Machine-learning estimates, not calculations

a hexagonal YSi2 (10-10)/cubic Ir2P (100) stack was studied in estimated r2SCAN+rVV10, where its work of separation equals 6.73 J/m².